Surrogate-model predictions for possibly hypothetical materials:

ML-r²SCAN run on SnSrF₆ (01-12) surface (R-3, No. 148), from the bulk band edges finished: ionization energy = 10.23 eV